Surrogate-model predictions

monoclinic ZrO2, Cd–F complex (CdZr–FO) | ML-predicted HSE06 | binding energy (positive if they attract) (Fermi level at mid-gap) 0.86 eV
4H-SiC, F–O complex (FC–OC) | ML-HSE06 (remark: shallow levels aren't counted) | transition level above valence band (+5/+3) 0.17 eV
low quartz (SiO2), H–Li complex (H_i–Li_i) | surrogate HSE06 | binding energy (positive if they attract) (H_i(-1) + Li_i(+1) → H_i–Li_i(0)) 1.91 eV
wurtzite GaN in P63mc, Mn on Ga's site next to Te on N's site | estimated HSE06 | binding energy (positive if they attract) (Mn_Ga(-1) + Te_N(+1) → Mn_Ga–Te_N(0)) 1.02 eV
monoclinic HfO2 in P21/c, Be on Hf's site next to F on O's site | estimated HSE06 (remark: shallow levels aren't counted) | transition level below conduction band (+2/+1) 5.25 eV
2H-WSe2 in P63/mmc, F on Se's site next to Mo on W's site | ML-HSE06 | binding energy (positive if they attract) (between neutral defects) 0.11 eV
beta-Si3N4 in P6_3/m, hexagonal, Fe–vacancy complex (FeSi–VSi) | ML-estimated HSE06 | binding energy (positive if they attract) (Fe_Si(-1) + v_Si(-3) → Fe_Si–v_Si(-4)) -0.63 eV
AlN, Ga–N complex (Ga_N–N_i) | ML-estimated HSE06 | binding energy (positive if they attract) (Ga_N(0) + N_i(-1) → Ga_N–N_i(-1)) 1.6 eV
bixbyite In2O3 in Ia-3, Ca on In's site next to Mo on In's site | estimated HSE06 | binding energy (positive if they attract) (Ca_In(-1) + Mo_In(+2) → Ca_In–Mo_In(+1)) 0.97 eV
ZnTe, F–Zn complex (F_Te–Zn_i) | ML-HSE06 | binding energy (positive if they attract) (Fermi level at the valence band's top) -0.27 eV
zinc-blende ZnS, Zn-vacancy-assisted migration of Zn-site Ti, q=-2 | surrogate r2SCAN | migration barrier 1.6 eV
rhombohedral LaAlO3, Li–vacancy complex (LiLa–VLa) | ML-HSE06 | binding energy (positive if they attract) (between neutral defects) 1.39 eV
BN in F-43m, C on N's site next to Mg on B's site | estimated HSE06 | binding energy (positive if they attract) (C_N(+1) + Mg_B(+1) + h⁺ → C_N–Mg_B(+3)) 1.68 eV
Si2N2O in Cmc2_1, orthorhombic, Al–Se complex (AlSi–SeO) | ML-HSE06 (remark: shallow levels aren't counted) | transition level below conduction band (0/-1) 4.43 eV
InP, As–Na complex (AsP–NaIn) | surrogate HSE06 (remark: shallow levels aren't counted) | transition level above valence band (0/-1) 0.35 eV
diamond-cubic Ge in Fd-3m, B on Ge's site next to O on Ge's site | ML-predicted HSE06 | binding energy (positive if they attract) (B_Ge(-1) + O_Ge(+2) → B_Ge–O_Ge(+1)) 0.59 eV
BAs in F-43m, Sb migration by the interstitial mechanism, zinc-blende, charge +3 | surrogate HSE06 | migration barrier 2.88 eV
Si, C–P complex (CSi–PSi) | estimated HSE06 | binding energy (positive if they attract) (between neutral defects) -0.09 eV
MgO, O-vacancy-assisted migration of O-site Br, q=+3 | ML-r2SCAN | migration barrier 2.44 eV
Ta in Im-3m, F migration by the vacancy mechanism, bcc, on Ta's site, paired with a vacancy of Ta | estimated r2SCAN | migration barrier 1.21 eV
InGaZnO4 in P2/m, monoclinic, Zr–vacancy complex (ZrZn–VIn), ordered alloy | estimated HSE06 | binding energy (positive if they attract) (Zr_Zn(+2) + v_In(0) → Zr_Zn–v_In(+2)) 0.28 eV
zinc-blende SiGe, O–Sn complex (OSi–SnGe), ordered alloy | ML-predicted HSE06 | binding energy (positive if they attract) (O_Si(+2) + Sn_Ge(0) → O_Si–Sn_Ge(+2)) 0.47 eV
α-Al2O3, Zn–Be complex (Zn_Al–Be_i) | surrogate HSE06 (remark: shallow levels aren't counted) | transition level above valence band (+1/-1) 6.37 eV
beta-Ga2O3 in C2/m, Y on Ga's site next to interstitial vanadium (V, which isn't a vacancy) | surrogate HSE06 | binding energy (positive if they attract) (Fermi level at the host's own trapped hole's level) 0.03 eV